Estimated by a model fitted to DFT

Compound, Functional, Remark, Work of separation [J/m²]
P63/mmc Ta2GaC(0001) on Pnma PdSi(101), ML-r²SCAN+rVV10, -, 4
I4/mmm NbGa3(001) on P6/mmm ScB2(10-11), ML-r²SCAN+rVV10, -, 2.7
Dy₂O₃(110) (Ia-3) with a NdAlO₃(10-14) (R-3c) overlayer, ML-r²SCAN+rVV10, -, 2
P63cm GdInO3(10-10) on F-43m ScPtSb(100), ML-r²SCAN+rVV10, -, 1.9
CoSn(0001) (P6/mmm) with an IrO₂(110) (P4₂/mnm) overlayer, ML-r²SCAN+rVV10, -, 2.7
ZrTe₃(001) (P2₁/m) with a Mo(100) (Im-3m) overlayer, ML-r²SCAN+rVV10, -, 2.4
Cu₂SiSe₃(010) (Cc) with a Rh(100) (Fm-3m) overlayer, ML-r²SCAN+rVV10, this method failed a lab check: work of separation, 3
CoAl(110) in contact with Mo₂N(101), ML-r²SCAN+rVV10, "this method has passed no lab check, and failed one on pairs that react", 3.5
PrMg(110) (Pm-3m) with a LaRu₂(111) (Fd-3m) overlayer, ML-r²SCAN+rVV10, -, 2.3
Pm-3m PrMg(100) on I4/m Ti4O5(101), ML-r²SCAN+rVV10, -, 2.9
RbNdO₂(0001) (R-3m) with a La(0001) (P6₃/mmc) overlayer, ML-r²SCAN+rVV10, this method failed a lab check: work of separation, 0.3
Ba₃Nb₂O₈(01-12) (R-3m) with a Mg(10-11) (P6₃/mmc) overlayer, ML-r²SCAN+rVV10, this method failed a lab check: work of separation, 0.8
K(110) in contact with Li₂O(110), ML-r²SCAN+rVV10, this method failed a lab check: a work of adhesion's change between two substrates, 0.4
NaCl(100) (Fm-3m) with a HfS₃(001) (P2₁/m) overlayer, ML-r²SCAN+rVV10, -, 0.2
La(001) on LiF(110) (rock salt structure), ML-r²SCAN+rVV10, this method failed a lab check: a work of adhesion's change between two substrates, 0.6
Hf₂S(0001) (P6₃/mmc) with an YbSi₂(11-20) (P6/mmm) overlayer, ML-r²SCAN+rVV10, -, 2.9
CsGeI₃(11-20) (R3m) with a TaB₂(10-11) (P6/mmm) overlayer, ML-r²SCAN+rVV10, this method failed a lab check: work of separation, 0.4
VIr₃(100) (Pm-3m) with a LaCd(110) (Pm-3m) overlayer, ML-r²SCAN+rVV10, -, 3.7
Ti₃InN(100) (Pm-3m) with a Pd₄S(110) (P-42₁c) overlayer, ML-r²SCAN+rVV10, -, 4
Co₂FeAl(111) (Fm-3m) with a Nb₃Se₄(11-20) (P6₃/m) overlayer, ML-r²SCAN+rVV10, -, 2.1
ZnO(11-20) (P6₃mc) with a LiBr(110) (Fm-3m) overlayer, ML-r²SCAN+rVV10, -, 0.6
KI(110) (Fm-3m) with a Ni(111) (Fm-3m) overlayer, ML-r²SCAN+rVV10, this method failed a lab check: work of separation, 0.5
MoS₂(0001) (P6₃/mmc) with a PrPt₂(110) (Fd-3m) overlayer, ML-r²SCAN+rVV10, this method failed a lab check: work of separation, 1.1
Cu₃Al(100) (Pmmn) with a ScPt(110) (Pm-3m) overlayer, ML-r²SCAN+rVV10, -, 2.9